Rough figures, taken from calculations and perturbed at random.

We consider Bi in place of P at the interface of In0.5Al0.5P on In0.5Ga0.5P(001) (1.55×10¹⁴ per cm²), for which the approximate hybrid DFT (HSE06) energy relative to the main interface site (P site, third atomic layer of In0.5Ga0.5P) is about 0.0 eV.
At the approximate hybrid DFT (HSE06) level, the E_rel (substitutional, Ge atomic layer 2, main interface site = 0) for substitutional In on Ge or Si sites at the Ge/Si(110) interface (1.59×10¹⁴ per cm²) is about -0.02 eV.
Estimated energy difference ΔE for Si-site substitution in bulk-like Si, measured from the main interface site for substitutional In on Ge or Si sites at the Ge/Si(111) interface (1.95×10¹⁴ per cm²) (approximate hybrid DFT (HSE06)): about 0.45 eV.
Modelling Sb substituting for Ge or Si at the interface between Si0.5Ge0.5 and the Ge(001) substrate (1.55×10¹⁴ per cm²) (remark: the alloy is an ordered stand-in) with approximate DFT (r2SCAN), one finds that the site energy when replacing a host atom in the third germanium atomic layer, with the main interface site taken as zero is 0.10 eV.
We consider a substitutional Te impurity (Ge or Si site) at the Si0.5Ge0.5-on-Si(110) interface (1.19×10¹⁴ per cm²) (remark: the alloy is an ordered stand-in), for which the approximate DFT (r2SCAN) energy for Ge-site substitution in the Si0.5Ge0.5 interior with respect to the main interfacial site is about 0.00 eV.
Approximate DFT (r2SCAN) E(N site, 6th atomic layer of GaN) − E(main interface site) for Al0.25Ga0.75N on (0001) GaN with O substitution for N at the interface (2.85×10¹⁴ per cm²): about 0.00 eV.
With exchange and correlation described by approximate DFT (r2SCAN), the relative energy E_rel at the gallium site in the 1st atomic plane of GaAs (main interface site taken as zero) for a substitutional Cd impurity (Al or Ga site) at the Al0.25Ga0.75As/GaAs(001) interface (1.56×10¹⁴ per cm²) is about 0.0 eV.
Turning to In0.5Al0.5P on (001) In0.5Ga0.5P with Se substitution for P at the interface (1.55×10¹⁴ per cm²), the approximate hybrid DFT (HSE06) energy for P-site substitution in the In0.5Al0.5P interior with respect to the main interfacial site amounts to about 0.1 eV.
Method: approximate DFT (r2SCAN); property: energy difference ΔE for Si-site substitution in the first Si atomic layer, measured from the main interface site; structure: Zn in place of Ge or Si at the interface of Si0.75Ge0.25 on Si(110) (1.19×10¹⁴ per cm²) (remark: the alloy is an ordered stand-in); value: 0.1 eV.
This section concerns P in place of Ge or Si at the interface of Si0.5Ge0.5 on Ge(001) (1.55×10¹⁴ per cm²) (remark: the alloy is an ordered stand-in), whose energy difference ΔE (Ge site in the 2nd Si0.5Ge0.5 atomic plane minus main interfacial site) in approximate hybrid DFT (HSE06) is about 0.0 eV.
Approximate DFT (r2SCAN) energy relative to the main interface site (Ge site, third atomic layer of Si0.75Ge0.25) for S in place of Ge or Si at the interface of Si on Si0.75Ge0.25(001) (1.66×10¹⁴ per cm²) (remark: the alloy is an ordered stand-in): 0.03 eV.
The energy difference ΔE (Ge site in the 2nd Si0.5Ge0.5 atomic plane minus main interfacial site) for C in place of Ge or Si at the interface of Si0.5Ge0.5 on Ge(001) (1.55×10¹⁴ per cm²) (remark: the alloy is an ordered stand-in), according to approximate DFT (r2SCAN), is about 0.08 eV.
The energy difference ΔE (In site in the 2nd In0.5Ga0.5As atomic plane minus main interfacial site) obtained with approximate DFT (r2SCAN) for a substitutional Zn impurity (Ga or In site) at the In0.5Ga0.5As/InP(001) interface (1.43×10¹⁴ per cm²) is about -0.01 eV.
If approximate hybrid DFT (HSE06) is used for an interfacial Mg impurity occupying the Al, Ga or In site in the In0.5Al0.5P-on-In0.5Ga0.5P(001) heterostructure (1.55×10¹⁴ per cm²), the resulting energy for Ga-site substitution in the In0.5Ga0.5P interior with respect to the main interfacial site is about -0.01 eV.
